Output of a DFT surrogate for possibly hypothetical materials (not first-principles results):

According to ML-HSE06, Gd2ScFeCo2O9(100) surface (P-1) (from the bulk band edges) has an ionization potential (IP) of 6.67 eV. At the ML-r²SCAN+U level, LiCu2GaTi2O8(001) surface (Imm2) (from the bulk band edges) shows an ionization potential (IP) of 6.45 eV. At the ML-HSE06 level, a (001)-oriented surface of yttrium copper sulfide YCuS2 (P21/c) (from the bulk band edges) shows an ionization potential (IP) of 5.81 eV. At the ML-HSE06 level, a (110)-oriented surface of potassium lanthanum ruthenium oxide KLa2RuO6 (P21/c) (from the bulk band edges) shows an ionization potential (IP) of 4.55 eV. At the ML-HSE06 level, the (0001) surface of Te15SeO48 (R-3) (from the bulk band edges) shows an ionization potential (IP) of 9.69 eV. According to ML-HSE06, Mn3(AsO3)2(011) surface (Pnnm) (from the bulk band edges) has an ionization potential (IP) of 5.59 eV. According to ML-r²SCAN, Mn2N2O7(010) surface (C2/m) (from the bulk band edges) has an ionization potential (IP) of 5.86 eV. According to ML-HSE06, Bi2GeO5(001) surface (C2/c) (from the bulk band edges) has an ionization potential (IP) of 6.75 eV. According to ML-HSE06, the (015) surface of C6ICl2F3 (Amm2) (from the bulk band edges) has an ionization potential (IP) of 6.89 eV. According to ML-HSE06, a (111)-oriented surface of gallium lutetium nitride GaLu5N6 (C2/m) (from the bulk band edges) has an ionization potential (IP) of 3.79 eV. According to ML-r²SCAN+rVV10, Li14H16In2F6N6O8Se2(001) surface (C2/m) (from the bulk band edges) has an ionization potential (IP) of 4.97 eV. According to ML-r²SCAN+rVV10, KHg(NO3)Cl2(0001) surface (P63/mmc) (from the bulk band edges) has an ionization potential (IP) of 6.66 eV.